Neither calculated nor measured, every value below is a machine-learned model's estimate of what the named method would find. Some random noise has been added.

For a cluster of one In and two Bi substituted next to a vacancy in diamond-cubic Ge (Fd3̄m), the total binding energy (energy released on assembling the neutral cluster from isolated neutral defects) at the surrogate HSE level of theory is 4.1 eV.
The surrogate r²SCAN number for the relaxed interfacial work of separation of the Ag(111)/TiSi₂(001) (C49 structure) interface with 9.8e14 boron atoms per square centimetre (remark: not checked against measurements) is 1.6 J m-2.
With exchange and correlation described by surrogate HSE, the association energy for neutral defects (isolated defects minus complex) for interstitial ruthenium neighboring niobium replacing germanium (Ruᵢ–Nb_Ge) in zincblende Si₀.₅Ge₀.₅ (F4̄3m, ordered alloy structure) is about 1.6 eV.
Using surrogate r²SCAN, we find that the segregation energy for molybdenum at an interstitial site at the interface of Si(111) with an overlayer of NbGe₂ (remark: an idealized interface) is about -2.3 eV.
According to surrogate r²SCAN, the dopant segregation energy (positive if the dopant prefers the semiconductor interior to every interface site) for substitutional tellurium on the Si site where LaIr₅ meets Si(111) (remark: an idealized interface) equals about -1.8 eV.
